Estimates for ideal, clean interfaces

compound	functional	ideal work of separation [J m⁻²]
cubic ScPt3(100)/CsCl-type PrHg(110)	ML-estimated r²SCAN+rVV10	3.41